ML-r2SCAN with HSE06 band edges predicts that the Si(110)–Nb$_3$Ga interface, with interfacial Hf (remark: this method failed a lab check) has an electron barrier of 0.30 eV.
ML-r2SCAN with HSE06 band edges gives the GaN(10$\bar{1}$0)–WN interface (remark: this method failed a lab check) an electron barrier of 0.70 eV.
ML-r2SCAN with HSE06 band edges predicts that the GaP(110)–Pt$_3$Sn interface (remark: this method failed a lab check) has an electron barrier of 1.29 eV.
ML-r2SCAN with HSE06 band edges gives the F-terminated diamond(111)–Cr$_3$Si interface (remark: this method failed a lab check) an electron barrier of 0.60 eV.
ML-r2SCAN with HSE06 band edges gives the GaSb(110)–Nb$_3$Pb interface (remark: this method failed a lab check) an electron barrier of 0.36 eV.
ML-r2SCAN with HSE06 band edges gives Ir on GaN(0001) (remark: this method failed a lab check) an electron barrier of 1.99 eV.
ML-r2SCAN with HSE06 band edges gives the InAs(110)–Ca$_2$N interface (remark: this method failed a lab check) an electron barrier of -0.54 eV.
ML-r2SCAN with HSE06 band edges predicts that the AlGaN$_2$(000$\bar{1}$)–Mo interface (remark: this method failed a lab check) has an electron barrier of 1.90 eV.
ML-r2SCAN with HSE06 band edges predicts that the O-terminated diamond(001)–TiSi interface (remark: this method failed a lab check) has an electron barrier of 3.14 eV.
ML-r2SCAN with HSE06 band edges predicts that the InAlAs$_2$(110)–Y$_3$Au$_2$ interface (remark: this method failed a lab check) has an electron barrier of 0.33 eV.
ML-r2SCAN with HSE06 band edges gives the diamond(001)–ZrMo$_2$ interface (remark: this method failed a lab check) an electron barrier of 3.99 eV.
ML-r2SCAN with HSE06 band edges predicts that the 6H-SiC(0001)–CoZn$_{13}$ interface (remark: this method failed a lab check) has an electron barrier of 1.16 eV.
ML-r2SCAN with HSE06 band edges predicts that Nb3Sb on BP(001) (remark: this method failed a lab check) has an electron barrier of 1.06 eV.
ML-r2SCAN with HSE06 band edges predicts that the N-terminated diamond(001)–EuSi$_2$ interface (remark: this method failed a lab check) has an electron barrier of 3.12 eV.
ML-r2SCAN with HSE06 band edges predicts that the GaN(10$\bar{1}$0)–Hf$_5$Si$_3$ interface (remark: this method failed a lab check) has an electron barrier of 0.70 eV.
ML-r2SCAN with HSE06 band edges predicts that the GaP(001)–YPb$_2$ interface (remark: this method failed a lab check) has an electron barrier of 0.86 eV.